Formula  Space group  Theory  Longitudinal wave velocity [km s⁻¹]
orthorhombic intermetallic Mn5PtAl6  Immm, no. 71  ML-DFT (r2SCAN)  5.64
tetragonal intermetallic CaNi9Sc2  P4/mmm, no. 123  ML-DFT (r2SCAN)  5.71
triclinic BaHfRuO6 (barium hafnium ruthenium oxide)  P1, no. 1  ML-r2SCAN+U  4.47
orthorhombic intermetallic BiPd2Sr  Pnma, no. 62  ML-DFT (r2SCAN)  3.34
NaAl3(H2PO3)6(HPO3)2  P-1  ML-DFT (r2SCAN)  5.37
orthorhombic intermetallic V2Y3Zn  Immm, no. 71  ML-DFT (r2SCAN)  4.44
orthorhombic Ba2ScInTe5 (barium scandium indium telluride)  Cmc21, no. 36  ML-r2SCAN+rVV10  3.21
tetragonal Sc2InGe2 (scandium indium germanide)  P4/mbm, no. 127  ML-DFT (r2SCAN)  4.80
Ce2Mn2C3  C2/m  ML-DFT (r2SCAN)  5.30
Hf4Ti2In3Ir3  Cmmm  ML-DFT (r2SCAN)  4.37
monoclinic K4Mo2O6S2·3H2O  C2/c, no. 15  ML-DFT (r2SCAN)  3.74
monoclinic SrGa2Te4 (strontium gallium telluride)  C2/m, no. 12  ML-r2SCAN+rVV10  2.91
tetragonal HgMgLaBaAs4  P4/mmm, no. 123  ML-DFT (r2SCAN)  3.79
MgAg6In2  P42/mnm  ML-DFT (r2SCAN)  3.61
rhombohedral intermetallic Zn3Ni4  R-3, no. 148  ML-DFT (r2SCAN)  5.34
tetragonal PtZrO4 (platinum zirconium oxide)  I41md, no. 109  ML-DFT (r2SCAN)  6.38
monoclinic Ti2S3 (titanium sulfide)  P21/m, no. 11  ML-r2SCAN+rVV10  6.08
TaRhCuPt  Pmmm  ML-DFT (r2SCAN)  4.95
YFe2GeMg  P1  ML-DFT (r2SCAN)  5.11
tetragonal Ni2Ta3CaSr5S2O10  P-42m, no. 111  ML-DFT (r2SCAN)  5.38
rhombohedral Rb3SrTa4B11 (rubidium strontium tantalum boride)  R-3m, no. 166  ML-DFT (r2SCAN)  4.64
triclinic ordered K0.6Rb0.4SbF6  P-1, no. 2  ML-DFT (r2SCAN)  2.66
tetragonal intermetallic Mg5Zr7  P-421m, no. 113  ML-DFT (r2SCAN)  4.91
monoclinic intermetallic Hf2ZrGa3Cu  C2/m, no. 12  ML-DFT (r2SCAN)  4.88